Properties predicted by machine learning for real and hypothetical materials.

Au₅La₂Si₃ [Ibam, #72]; ML-r²SCAN; ε_2 at 5 eV excluding the intraband (Drude) term: 8.0
Al₄FFe₃Zn₉ [I4̄3m, #217]; ML-r²SCAN; ε_2 at 5 eV excluding the intraband (Drude) term: 7.1
Au₃Mo₃W₂ [Pm3̄m, #221]; ML-r²SCAN; ε_2 at 5 eV excluding the intraband (Drude) term: 12
Pd8In2Zn [Immm]; ML-r²SCAN; ε_2 at 5 eV excluding the intraband (Drude) term: 5.1
AlCuGa₂ [Cmcm, #63]; ML-r²SCAN; ε_2 at 5 eV excluding the intraband (Drude) term: 3.8
Ag₂In₅Mg₅ [P2₁/c, #14]; ML-r²SCAN; ε_2 at 5 eV excluding the intraband (Drude) term: 1.5
Sr3Ir4Ge4 [Immm]; ML-r²SCAN; ε_2 at 5 eV excluding the intraband (Drude) term: 5.2
GaGe₅Y₈ [I4̄, #82]; ML-r²SCAN; ε_2 at 5 eV excluding the intraband (Drude) term: 9
Sc₃Si₄Tm₂ [P2₁/c, #14]; ML-r²SCAN; ε_2 at 5 eV excluding the intraband (Drude) term: 10
Mg₆PdSn₂ [P6̄2m, #189]; ML-r²SCAN; ε_2 at 5 eV excluding the intraband (Drude) term: 3.2
Co₅IrSc₄ [P4/mmm, #123]; ML-r²SCAN; ε_2 at 5 eV excluding the intraband (Drude) term: 10
GaLaP₂ [P4/mmm, #123]; ML-r2SCAN+rVV10; ε_2 at 5 eV excluding the intraband (Drude) term: 9
Mg7Au2 [P-31m]; ML-r²SCAN; ε_2 at 5 eV excluding the intraband (Drude) term: 1.6
Co2Ge [C2221]; ML-r²SCAN; ε_2 at 5 eV excluding the intraband (Drude) term: 10
Al₃NiPt₂Y₃ [P6̄2m, #189]; ML-r²SCAN; ε_2 at 5 eV excluding the intraband (Drude) term: 7.7
FeLa₈Po₄Pt₂S₃ [P3̄m1, #164]; ML-r2SCAN+rVV10; ε_2 at 5 eV excluding the intraband (Drude) term: 9